Machine-learning estimates, not calculations

Im-3m Na(110) on Fm-3m PtSn2(111) was studied in ML-r²SCAN+rVV10, where its interface separation energy equals 1.25 J/m^2.
Within ML-r²SCAN+rVV10, Sb$_2$TeSe$_2$(0001) on top of lithium chloride (100) is found to have an interface separation energy of 0.25 J/m^2.
P6/mmm NbB2(10-11) on R-3m RbLuO2(0001) was studied in ML-r²SCAN+rVV10 (remark: this method failed a lab check: work of separation), where its interface separation energy equals 0.5 J/m^2.
Within ML-r²SCAN+rVV10, Fd-3m Lu2Ti2O7(110) on P-4m2 Ga2AsP(100) [zincblende (110)] is found to have an interface separation energy of 0.53 J/m^2.
TiW(111) [bcc (111)] on top of Ti$_2$AlN(0001) was studied in ML-r²SCAN+rVV10, where its interface separation energy equals 4.58 J/m^2.
Within ML-r²SCAN+rVV10, cesium fluoride (100) on top of tin dioxide (100) is found to have an interface separation energy of 0.31 J/m^2.
Within ML-r²SCAN+rVV10, zinc selenide (111)A on top of KTbS$_2$(0001) is found to have an interface separation energy of 0.33 J/m^2.
thallium(0001) on top of zinc gallate (100) was studied in ML-r²SCAN+rVV10 (remark: this method failed a lab check: work of separation), where its interface separation energy equals 0.86 J/m^2.
silver gallium telluride (110) on top of zinc fluoride (101) was studied in ML-r²SCAN+rVV10, where its interface separation energy equals 0.4 J/m^2.
Within ML-r²SCAN+rVV10, platinum(110) on top of lithium iodide (110) (remark: this method failed a lab check: work of separation) is found to have an interface separation energy of 1.17 J/m^2.
Within ML-r²SCAN+rVV10, magnesium(0001) in contact with polar orthorhombic hafnia-structured zirconia(100) (remark: this method failed a lab check: a work of adhesion's change between two substrates) is found to have a work of interfacial separation per unit area of 1 J/m^2.
aluminum arsenide (111)A on top of Ge$_2$As$_2$Te$_5$(0001) was studied in ML-r²SCAN+rVV10, where its interface separation energy equals 0.58 J/m^2.
Within ML-r²SCAN+rVV10, copper(II) sulfide (0001) on top of Bi$_2$GeTe$_4$(0001) (remark: this method failed a lab check: work of separation) is found to have an interface separation energy of 0.59 J/m^2.
La$_{10}$Si$_8$O$_3$(10$\bar{1}$0) on top of CaAg(111) was studied in ML-r²SCAN+rVV10, where its interface separation energy equals 1.44 J/m^2.
P41212 Ti5Si4(001) on I4/mmm Mn2Au(001) was studied in ML-r²SCAN+rVV10, where its interface separation energy equals 3.43 J/m^2.
Within ML-r²SCAN+rVV10, YCu$_5$(0001) on top of TmTl(111) is found to have an interface separation energy of 2.64 J/m^2.
Within ML-r²SCAN+rVV10, CoAl(110) on NbO(110) (niobium monoxide structure) (remark: this method has passed no lab check, and failed one on pairs that react) is found to have a work of interfacial separation per unit area of 2.93 J/m^2.
Ti$_3$Se$_4$(10$\bar{1}$0) on top of neodymium oxysulfide (0001) was studied in ML-r²SCAN+rVV10 (remark: this method failed a lab check: work of separation), where its interface separation energy equals 1.07 J/m^2.
Within ML-r²SCAN+rVV10, lead(001) in contact with calcium tungstate (001) (remark: this method failed a lab check: a work of adhesion's change between two substrates) is found to have a work of interfacial separation per unit area of 0.33 J/m^2.
Within ML-r²SCAN+rVV10, nickel subsulfide (10$\bar{1}$1) on top of BaMoO$_3$(100) is found to have an interface separation energy of 1.67 J/m^2.
Gd$_3$BiO$_3$(100) on top of zinc tin phosphide (110) was studied in ML-r²SCAN+rVV10, where its interface separation energy equals 1.28 J/m^2.
TaNi$_2$(110) on top of barium tritelluride (100) was studied in ML-r²SCAN+rVV10 (remark: this method failed a lab check: work of separation), where its interface separation energy equals 2.6 J/m^2.
Within ML-r²SCAN+rVV10, Cmc21 WP2(010) on C2/m Ta2Te3(20-1) is found to have an interface separation energy of 0.31 J/m^2.
Within ML-r²SCAN+rVV10, PtAl(110) on top of copper(110) is found to have an interface separation energy of 3.37 J/m^2.